# Approximate values from a learned model for materials that may not exist

When HfS2 monolayer/Ag(110) is calculated with ML-r2SCAN+rVV10, the work of adhesion W_adh for rigid separation is 0.82 J m⁻².
When an O vacancy in hexagonal Ba4V2O9 (No. 176) is calculated with ML-DFT-HSE06 (remark: further charges may be stable), the transition level ε(0/-) measured from the VBM is 4.04 eV.
We ran ML-DFT-r2SCAN on orthorhombic Zn4SeS3 (No. 31) and found that its high-frequency dielectric constant ε_∞ is 5.63.
We ran ML-HSE06, on the structure from r2SCAN+rVV10 on TiSSe2O8 (C2/c) and found that its high-frequency dielectric constant (HSE06) is 3.60.
When P4/nmm SrTiN2(001) on I-42d MgGeP2(001) is calculated with ML-r2SCAN+rVV10 with HSE06 band edges, the barrier height for holes going from SrTiN2 to MgGeP2 is -0.17 eV.
When Au(111)/Sn-terminated 211 MAX-type Ti2SnC(0001) is calculated with ML-r2SCAN+rVV10 (remark: this method failed a lab check), the interfacial cleavage energy is 1.92 J m⁻².
When the (110) surface of LiHfFeO4 (Imma) is calculated with ML-r2SCAN+U, the γ_surf is 1.06 J m⁻².
When triclinic HfCu4Te2Pb2O12 (No. 2) is calculated with ML-DFT-r2SCAN, the ε(0) is 25.0.
We ran ML-DFT-r2SCAN on Zr3GaC (Cmcm) and found that its ω_p is 3.72 eV.
When MoP(10-10)/CaF2(110) is calculated with ML-r2SCAN+rVV10 with HSE06 band edges (remark: this method failed a lab check), the n-type Schottky barrier height is 5.23 eV.
We ran an ML model of a dielectric-dependent hybrid+SOC on the CaHfxSn1−xO3 (x = 0.75)/PbTiO3 heterojunction, (001) orientation, at the in-plane lattice constant of BaSnO3 (remark: this method failed a lab check) and found that its barrier height for electrons going from CaHf0.75Sn0.25O3 to PbTiO3 is -2.54 eV.
We ran ML-r2SCAN with HSE06 band edges on the AuIn2/In2AsP(001) interface (remark: this method failed a lab check) and found that its n-type Schottky barrier height is 0.06 eV.
We ran ML-DFT-r2SCAN on cubic Ru3Ga7 (No. 229) and found that its orientation-averaged linear expansion coefficient α(300 K) is 10.0 ppm/°C.
We ran ML-r2SCAN+U on YNdO3 (Pm-3m) (remark: 4f levels left out) and found that its estimated energy band gap is 2.79 eV.
When the (2 1 1) surface plane of orthorhombic Ti3GeC (No. 62) is calculated with ML-DFT-r2SCAN, the E_vac − E_F is 3.71 eV.
We ran ML-DFT-r2SCAN on amorphous 58.2MgO-36SiO₂-5.8Y₂O₃ (mol%) (remark: a learned potential made the glass) and found that its formation energy per atom (ΔE_f) is -3.04 eV/atom.
When La3In6Ni2Sn2Pt3 (Amm2) is calculated with ML-DFT-r2SCAN, the estimated energy band gap is 0.00 eV.
When C2/m CuAl(001) on Fm-3m LaTe(100) is calculated with ML-r2SCAN+rVV10 (remark: this method failed a lab check), the work of separation (WoS) is 1.69 J m⁻².
We ran ML-r2SCANh on monoclinic NiSc31Se32S16 (No. 12) and found that its heat of formation is -2.01 eV/atom.
When amorphous Al45Mg38Si17 oxide is calculated with ML-DFT-r2SCAN (remark: a learned potential made the glass), the formation energy per atom (ΔE_f) is -3.00 eV/atom.
We ran ML-DFT-r2SCAN on hexagonal MoCr2C3 (No. 189) and found that its compression modulus is 341 GPa.
We ran ML-DFT-r2SCAN on monoclinic Ra2LiTh3ReN8 (No. 6) and found that its hole effective mass is 2.34 mₑ.
We ran ML-DFT-r2SCAN on monoclinic Ag2Al2SeTe3 (No. 5) and found that its shear modulus is 17.3 GPa.
When orthorhombic MnCo2Si2B (No. 51) is calculated with ML-DFT-r2SCAN, the compression modulus is 217 GPa.